Approximate values from a learned model for possibly hypothetical materials

Formula  Space group  Method  Result
orthorhombic LiPuCl2F2  Pmc21  ML-r²SCAN+rVV10  hole mass 41 m_e
orthorhombic NiTm2Se4  Pnma  ML-r²SCAN+rVV10  hole mass 1.02 m_e
tetragonal Ca2Mg3Ge6Se4S15  P4/mmm  ML-r²SCAN+rVV10  hole mass 2.02 m_e
trigonal PbMg2F6  P-31m  ML-r²SCAN  hole mass 1.33 m_e
orthorhombic SrLiScSeS2  Cmcm  ML-r²SCAN  hole mass 0.68 m_e
(H3O)HTeO4  P21/c  ML-r²SCAN+rVV10  hole mass 7.4 m_e
tetragonal Sr3Ga2S6  I4/mmm  ML-r²SCAN, averaged at 300 K, over all directions  mean hole mass 0.91 mₑ
hexagonal ordered Sr0.5Ca0.5Se  P63/mmc  ML-r²SCAN+rVV10  hole mass 0.73 m_e
Sr2TiO(PO4)2  Cc  ML-r²SCAN  hole mass 5.2 m_e
tetragonal Cu2GaBSe4  I-4  ML-HSE06 with spin-orbit coupling where it matters, averaged at 300 K, over all directions  mean hole mass in HSE06 0.66 mₑ
trigonal YGeAsO6  P-31c  ML-r²SCAN  hole mass 5.5 m_e
trigonal HgMo2O7  P32  ML-r²SCAN+rVV10  hole mass 3.4 m_e